Estimates for ideal, clean interfaces

Q: What does surrogate r2SCAN+rVV10 give for Fm-3m NaBr(100) on Pna21 BiInO3(010)?
A: The work of separation is 0.46 J/m².